Estimated by a model fitted to DFT

crystal; method; remark; work of separation [J/m²]
Ag₂O (100) [Pn3̄m]/Ba₂ZnAs₂ (010) [Ibam] junction; surrogate r2SCAN+rVV10; -; 2.02
Fm-3m Ag(110) on P4mm BaTiO3(100); surrogate r2SCAN+rVV10; this method failed a lab check: work of separation; 1.15
YGe (010) [Cmcm]/CoGa₃ (111) [P4₂/mnm] junction; surrogate r2SCAN+rVV10; -; 2.04
LaSn₃ (100) [Pm3̄m]/NbGa₃ (101) [I4/mmm] junction; surrogate r2SCAN+rVV10; -; 2.19
P21/m HfTe3(001) on P4/mmm MnGa(001); surrogate r2SCAN+rVV10; -; 1.82
CuAlTe₂ (001) [I4̄2d]/Cu₂CdSiTe₄ (001) [I4̄2m] junction; surrogate r2SCAN+rVV10; -; 0.54
Ba₂SnO₄ (001) [I4/mmm]/ZnRh₂O₄ (100) [Fd3̄m] junction; surrogate r2SCAN+rVV10; -; 1.7
Pt (110) [Fm3̄m]/Ni₃S₂ (101̄1) [R32] junction; surrogate r2SCAN+rVV10; -; 2.99
interface between Tl (0001) and BaO-terminated BaSnO₃ (001) (cubic perovskite type); surrogate r2SCAN+rVV10; this method failed a lab check: a work of adhesion's change between two substrates; 0.59
CrB (010) [Cmcm]/CuInSe₂ (101) [I4̄2d] junction; surrogate r2SCAN+rVV10; this method failed a lab check: work of separation; 2.34
WSi₂ (001) [I4/mmm]/MnO₂ (100) [P4₂/mnm] junction; surrogate r2SCAN+rVV10; this method failed a lab check: work of separation; 2.69
Ta (110) [Im3̄m]/NdAlO₃ (112̄0) [R3̄c] junction; surrogate r2SCAN+rVV10; this method failed a lab check: work of separation; 2.31
TiAl(101) on SiC(10−10) (4H structure); surrogate r2SCAN+rVV10; this method failed its lab check; 3.25
interface between Rh (111) and C-terminated WC (0001) (tungsten carbide type); surrogate r2SCAN+rVV10; this method has passed no lab check, and failed one on pairs that react; 5.58
Zr₅Si₃ (101̄0) [P6₃/mcm]/ScGe (111) [Cmcm] junction; surrogate r2SCAN+rVV10; -; 2.96
NdAlO₃ (101̄4) [R3̄c]/HgCdTe₂ (112) [P4̄m2] [zincblende (110)] junction; surrogate r2SCAN+rVV10; -; 0.47